About these data: all values are estimated by a machine-learned model of the named method and are neither calculated nor measured. Some random noise has been added.

Within surrogate r2SCAN, the relaxed work of adhesion for the Na (110)/TiSi2 (001) (C54 type) interface after the addition of an amount of manganese equivalent to 1.25 ML (remark: not checked against measurements) comes to about 1.3 J m-2.
Within surrogate HSE06, the interstitial detachment energy (cost of moving the added interstitial far from the cluster, all species neutral) for manganese at an interstitial site attached to a vacant site bordered by three Al in substitutional positions in α-germanium comes to 3.0 eV.
When the titanium-bismuth pair (Ti$_{\mathrm{i}}$–Bi$_{\mathrm{O}}$) in anatase (TiO$_2$) is treated with surrogate HSE06, the E$_b$ (neutral pair from neutral constituents, positive if bound) is 1.37 eV.
The surrogate r2SCAN number for the work of separation (relaxed, with the impurity staying on whichever surface gives the lower energy) of the Rh (001)/bixbyite-type Sc2O3 (110) interface after the addition of 0.89 ML of chlorine (remark: not checked against measurements) is 0.6 J m-2.
In surrogate r2SCAN, the dopant segregation energy (best interface site relative to the semiconductor interior, negative if the interface is preferred) associated with substitutional carbon at an interface site in the V3Si/Si (110) stack (remark: an idealized interface) is about -0.6 eV.
Question: For a nearest-neighbor Fe_Ge–Re_Ge pair in zincblende SiGe (ordered alloy phase), what is the binding energy E_b for neutral defects (isolated defects minus complex) in surrogate HSE06? Answer: 0.1 eV.
For an extra carbon atom between lattice sites placed at the a-Al2Si2O7-on-Ge (100) interface (remark: an idealized interface; a learned potential made the glass), the surrogate r2SCAN best-site segregation energy (interface minus semiconductor interior) is -3.2 eV.
Within the surrogate HSE06 approximation, the binding energy of the complex for neutral defects (> 0 is attractive) for a substitutional Zr impurity at the Si site next to a substitutional Br impurity at the Ge site (Zr_{Si}–Br_{Ge}) in zinc-blende SiGe (F-43m, long-range-ordered alloy) takes the value 2.53 eV.
Estimated pairing energy for neutral pair from neutral constituents (positive means attraction) for Ni on Be's site next to interstitial Na in wurtzite BeO (P63mc) (surrogate HSE06): about 2.25 eV.
Surrogate r2SCAN | the ErAu/SiGe (110) interface with one zinc atom in place of a host Si atom (remark: an idealized interface) | best-site segregation energy (interface minus semiconductor interior) | about -1.0 eV
For reference, the surrogate HSE06 sequential binding energy (energy with which the preformed neutral cluster holds one further neutral interstitial) for a complex of one vacancy and four In on adjoining lattice sites in Ge (germanium) with the gold interstitial attached is 2.4 eV.
When an interstitial Cr atom adjacent to a vanadium atom occupying an In lattice site in InGaZnO₄ (P2/m, ordered arrangement of the alloy atoms) is treated with surrogate HSE06, the association energy for neutral pair from neutral constituents (> 0 is attractive) is 2.2 eV.
In the surrogate HSE06 description of Bi replacing Ge paired with a Si vacancy (BiGe–VSi) in zinc-blende Si0.5Ge0.5 (alloy in an ordered configuration), the binding energy of the complex (neutral defects, positive if bound) is 2.1 eV.
For reference, the surrogate HSE06 Eb (neutral pair from neutral constituents, positive = bound) for the W_Ga-Br_P associate in zinc-blende GaP (#216) is about -0.1 eV.
At the surrogate r2SCAN level, the relaxed work of separation (cost per unit area of detaching the film, with the impurity on the more favourable face) for Rh (111) on delafossite-type PdCoO2 (01-12) with chromium at 11.6 atoms per nm² between them (remark: not checked against measurements) is 3.3 J m-2.
The surrogate HSE06 prediction for the complex binding energy (isolated defects minus complex) for neutral defects of Li on Al's site next to interstitial Cl in theta-Al2O3 (C2/m) is 3.9 eV.
For the oxygen interstitial located at the Si (100)/Re2P boundary (remark: an idealized interface), surrogate r2SCAN gives the best-site segregation energy (interface minus semiconductor interior) as about -0.9 eV.
Evaluating the film-substrate work of separation (including relaxation, with the impurity remaining on the surface where it is more stable) for Fe (110) on fluorite-type SrF2 (111) with fluorine at an areal density of 5.8 nm^-2 where the two meet (remark: this method failed a lab check: a work of adhesion's change between two substrates) with surrogate r²SCAN+rVV10 gives 0.51 J m-2.
